ML-DD-RSH-CAM gives Mo on V's site in Ag3VTe4 (space group P-43m) (remark: further charges may be stable) a donor level (0/+1) above E_v of 0.47 eV.
ML-r2SCAN meta-GGA gives crystalline RhScN2 on amorphous Al2O3 with 2 O/nm² between them (remark: a learned potential made the glass) a work of adhesion W_ad for rigid separation of 2.97 J m-2.
ML-r2SCAN+rVV10 gives MAX-phase Ti₂GaN (0001) on top of orthorhombic V₆Si₅ (110) (remark: this method failed a lab check) a work of separation W_sep of 4.83 J m-2.
ML-r2SCAN+rVV10 gives amorphous B78Na22 oxide (remark: a learned potential made the glass) an energy of formation ΔE_f of -2.51 eV per atom.
ML-r2SCAN meta-GGA gives BiSc₃₁O₆₄ (space group #8) a hole mass of 5.7 mₑ.
ML-HSE06 hybrid DFT gives ScAsO3 (space group P6322) an estimated VBM–CBM gap of 4.37 eV.
ML-r2SCAN+rVV10 gives YSiTe₃ (space group #148) a bulk modulus B of 23.6 GPa.
ML-r2SCAN+rVV10 gives ScNaCs₂I₆ (space group #164) a conduction-band effective mass of 3.1 mₑ.
ML-r2SCAN with HSE06 band edges gives PtTe2 on CdS(000-1) (remark: this method failed a lab check) an n-type SBH of 0.92 eV.
ML-r2SCAN with HSE06 band edges predicts that ScIr/Si (111) (remark: this method failed a lab check) has an n-type SBH of 0.30 eV.
ML-r2SCAN+rVV10 gives CuPd (110) in contact with Ta₂O₅ (110) (B-type pentoxide type) (remark: this method failed a lab check) a work of separation W_sep of 1.19 J m-2.
ML-r2SCAN+rVV10 predicts that AcRbTe₂ (space group #166) has a conduction-band effective mass of 0.50 mₑ.
ML-r2SCAN+rVV10 predicts that the (210) face of GaFeMoTi (space group #216) has an E_surf of 2.62 J m-2.
an ML model of a dielectric-dependent hybrid with spin–orbit coupling predicts that PbTiO3/BiGaO3 on AgNbO3(001) (remark: this method failed a lab check) has a conduction band offset ΔE_c (positive if lower in PbTiO₃) of 0.62 eV.
ML-r2SCAN+rVV10 predicts that Zn₈Mg₄DyB₁₅O₃₅ (space group #2) (300 K) has an isotopically pure lattice thermal conductivity of 5.6 W/(m K).
ML-r2SCAN meta-GGA gives AuZn₁₂La₁₆Rb₃ (space group #12) an estimated VBM–CBM gap of 0.00 eV.
ML-r2SCAN+U predicts that CoZnCaF₆ (space group #163) has a hole mass of 36 mₑ.
an ML model of the study of adsorption in HSE06 (starting from r2SCAN's structures) predicts that the (031) face of VS₂ (space group #58) has an E_ads(Cl) from HSE06 of 0.05 eV.
ML-r2SCAN meta-GGA predicts that AlPd₁₄Ge (space group #123) has a rigidity modulus of 42.3 GPa.
ML-r2SCAN meta-GGA predicts that PbO-Sc₂O₃-TiO₂ glass (molar ratio 75:13.6:11.4) (remark: a learned potential made the glass) has a static dielectric constant of 20.8.
ML-r2SCAN+rVV10 gives MgK₃Li₃Br₈ (space group #166) a hole mass of 2.84 mₑ.
ML-r2SCAN meta-GGA predicts that an amorphous SiO₂/HfO₂ stack with an oxide layer whose cations are 75% protactinium and 25% silver (remark: a learned potential made the glass; this method failed a lab check; the HfO2 is largely crystalline) has a threshold voltage shift of -0.409 V.
ML-G0W0 with spin-orbit coupling gives Mn₂Bi₃SbS₈ (space group #5) an estimated VBM–CBM gap of 1.05 eV.
an ML model of a dielectric-dependent hybrid with spin–orbit coupling gives the β-Al₁.₂₅In₀.₂₅Ga₀.₅O₃/β-Al₁.₂₅In₀.₅Ga₀.₂₅O₃ heterojunction, pseudomorphic on β-Ga₂O₃(−201) (remark: this method failed a lab check) a conduction band offset ΔE_c (positive if lower in β-Al₁.₂₅In₀.₂₅Ga₀.₅O₃) of -0.13 eV.